Estimates for ideal, clean interfaces

Within ML-predicted r2SCAN+rVV10, K2SnCl6(110) covered by As(0001) (remark: this method failed a lab check: work of separation) is found to have a work of separation per unit area of 0.21 J m-2.